Values estimated by a neural network for real and hypothetical materials (not simulated directly).

Formula; Symmetry; System; Method; Remark; Result
Dy2O2IBr; P4mm, #99; (0 0 1) surface, from the bulk band edges; ML-HSE06; 4f levels left out; ionisation energy 7.3 eV
RuAl(110) on HfGeO4(112) (scheelite structure); -; -; ML-r2SCAN+rVV10 with HSE06 band edges; -; Schottky barrier to the conduction band 2.6 eV
In0.5Ga0.5P/InP heterojunction grown on InP(001); -; -; ML-HSE06 with spin–orbit coupling; this method failed a lab check; conduction band offset of InP with respect to In0.5Ga0.5P -0.2 eV
gallium-indium glass (65 at.% Ga and 35 at.% In); -; -; ML-r2SCAN+rVV10; a learned potential made the glass; E_form 0.0 eV atom⁻¹
In2AuSe; R-3m, #166; -; ML-r2SCAN+rVV10; -; estimated bandgap 0.0 eV
Pd8Ba2P; Amm2, #38; -; ML-r²SCAN; -; estimated bandgap 0.0 eV
amorphous In-Hf-Zn-O (cation ratio In:Hf:Zn = 62:24:14); -; -; ML-r2SCAN+rVV10; a learned potential made the glass; mass per unit volume 7.4 g/cm³
half-Heusler RuTaSb; -; Te_Sb center; ML-r2SCAN with HSE06 band edges; further charges may be stable; charge-state transition level (+/0) referenced to the VBM 1.3 eV